crystal & space group & functional & effective mass of electrons [m0] \\
\hline
Sn3MoP2O13 & No. 189 & ML-HSE06 with spin-orbit coupling where it matters, over all directions & 2.45 \\
BaTiS4 & No. 15 & ML-r²SCAN+rVV10 & 1.71 \\
Cs5Te3 & No. 115 & ML-r²SCAN+rVV10 & 0.63 \\
Mg6Si2Te9Se3 & No. 122 & ML-r²SCAN+rVV10 & 0.65 \\
K2SiTeO6 & No. 146 & ML-r²SCAN & 0.62 \\
BaSr5Dy4O12 & No. 2 & ML-r²SCAN & 0.69 \\
RbTaVO5 & No. 15 & ML-r²SCAN & 1.49 \\
KSmBr2Cl2 & No. 6 & ML-r²SCAN+rVV10 & 2.11 \\